Output of a DFT surrogate for possibly hypothetical materials (not calculations).

formula, space group, system, theory, remark, ionization energy [eV]
monoclinic RhNdOSeS(131) surface, C2/m, -, ML-r²SCAN, 4f levels left out, 4.76
rhombohedral CF₃(112̄0) surface, R3m, -, ML-r²SCAN, -, 9.44
monoclinic Mn₃CaO₅(001) surface, C2/m, -, ML-r²SCAN+U, -, 4.19
PrK2PSe4, I-42m, (001) surface, ML-r²SCAN+rVV10, 4f levels left out, 4.32
tetragonal gadolinium oxyfluoride (GdOF), P4/nmm, (112) face, ML-r²SCAN, -, 5.95
CsAlO2, I-42d, (101) surface, ML-r²SCAN+rVV10, -, 3.25
tetragonal BaHgCa₂S₄(103) surface, I4̄2m, -, ML-r²SCAN, -, 5.01
PdSiSe3, P4212, (001) surface, ML-r²SCAN, -, 5.85
MgLu2PtO6, P21/c, (111) surface, ML-r²SCAN+rVV10, -, 5.79
trigonal lead diselenide (PbSe₂), P3̄m1, (101̄2) face, ML-r²SCAN+rVV10, -, 5.42
Na2LiCuO2, P42/mnm, (101) surface, ML-r²SCAN, -, 2.78
cubic Pb₂Si₃O₁₂Pt₂(110) surface, P2₁3, -, ML-r²SCAN, -, 6.04
Ca3SeO6, R-3, (21-34) surface, ML-r²SCAN+U, -, 4.68
MgSe, R-3m, (01-15) surface, ML-r²SCAN+rVV10, -, 5.52
SmAl3Br12, P3121, (10-14) surface, ML-r²SCAN+rVV10, 4f levels left out, 7.23
triclinic RhAl₂SrF₁₁(100) surface, P1, -, ML-r²SCAN, -, 7.93